Within ML-r2SCAN, Al2Ti2Te2O11(100) (#11) is found to have an energy of occupied surface states above the valence band maximum of 0.207 eV.
Within ML-r2SCAN+rVV10, C5Rb6O6U(010) (#14) is found to have an energy of occupied surface states above the valence band maximum of 0.445 eV.